Surrogate-model predictions

cubic ErMg (111) on a cubic Li3Sb (111) substrate | ML-estimated r2SCAN+rVV10 (remark: this method failed a lab check: work of separation) | interfacial work of separation: 1.26 J m⁻²
Pm-3m YPd3(111) on P-3m1 ZrSe2(0001) | ML-estimated r2SCAN+rVV10 (remark: this method failed a lab check: work of separation) | interfacial work of separation: 1.34 J m⁻²
rhombohedral Y2C (0001) on a trigonal PtSe2 (0001) substrate | ML-estimated r2SCAN+rVV10 | interfacial work of separation: 2.8 J m⁻²
Pm-3m YPd3(110) on Fm-3m HfN(100) | ML-estimated r2SCAN+rVV10 | interfacial work of separation: 2.91 J m⁻²
cubic BaZrO3 (100) on an orthorhombic PdP2O6 (010) substrate | ML-estimated r2SCAN+rVV10 | interfacial work of separation: 0.78 J m⁻²
film of Tl (0001) on CoSi (110) | ML-estimated r2SCAN+rVV10 (remark: this method has passed no lab check, and failed one on pairs that react) | interfacial work of separation: 1.31 J m⁻²
P63mc Ru7B3(10-10) on P42/mnm MoO2(100) | ML-estimated r2SCAN+rVV10 | interfacial work of separation: 1.84 J m⁻²
Fd-3m LaPt2(100) on I4/mmm Sr2ZnN2(001) | ML-estimated r2SCAN+rVV10 (remark: this method failed a lab check: work of separation) | interfacial work of separation: 1.85 J m⁻²
P6/mmm FeSn(0001) on P63/mmc Mg(10-10) | ML-estimated r2SCAN+rVV10 | interfacial work of separation: 2.11 J m⁻²
cubic LaMg3 (110) on an orthorhombic ZrSi2 (021) substrate | ML-estimated r2SCAN+rVV10 | interfacial work of separation: 2.44 J m⁻²
tetragonal RuO2 (100) on a trigonal HfTe2 (0001) substrate | ML-estimated r2SCAN+rVV10 | interfacial work of separation: 0.35 J m⁻²
orthorhombic BaSiN2 (010) on a cubic CaS (100) substrate | ML-estimated r2SCAN+rVV10 | interfacial work of separation: 0.36 J m⁻²
cubic YPt3 (111) on a cubic NdPdBi (100) substrate | ML-estimated r2SCAN+rVV10 (remark: this method failed a lab check: work of separation) | interfacial work of separation: 2.4 J m⁻²
Imm2 Cu2SnTe3(010) on Ia-3d Gd3Ga5O12(110) | ML-estimated r2SCAN+rVV10 (remark: this method failed a lab check: work of separation) | interfacial work of separation: 0.66 J m⁻²
film of Sc (0001) on CaMoO4 (001) | ML-estimated r2SCAN+rVV10 (remark: this method failed a lab check: a work of adhesion's change between two substrates) | interfacial work of separation: 3.3 J m⁻²
rhombohedral RbHoO2 (10-11) on a cubic CdTe (110) substrate | ML-estimated r2SCAN+rVV10 | interfacial work of separation: 0.64 J m⁻²